# Properties predicted by machine learning for known or invented materials

When a ZrSiTe contact to 1L ZrNCl is calculated with ML-r2SCAN+rVV10, the unrelaxed work of separation is 0.22 J/m².
We ran ML-r2SCAN+rVV10 on a Fe(110) contact to 1L α-In₂Se₃ (octahedral In down) and found that its unrelaxed work of separation is 3.93 J/m².
When a Cd(10-10) contact to 1L GaTe is calculated with ML-r2SCAN+rVV10, the unrelaxed work of separation is 0.32 J/m².
When an Ir(110) contact to 1L α-In₂Se₃ (octahedral In down) is calculated with ML-r2SCAN+rVV10, the unrelaxed work of separation is 2.52 J/m².
When monolayer ZrS3 on Au(110) is calculated with ML-r2SCAN+rVV10, the unrelaxed work of separation is 0.71 J/m².
When an Ir(111) contact to 1L HfS₂ is calculated with ML-r2SCAN+rVV10, the unrelaxed work of separation is 1.37 J/m².
We ran ML-r2SCAN+rVV10 on an AuAl₂(111) contact to 1L GeS and found that its unrelaxed work of separation is 1.24 J/m².
When an In(001) contact to 1L BiOI is calculated with ML-r2SCAN+rVV10, the unrelaxed work of separation is 0.30 J/m².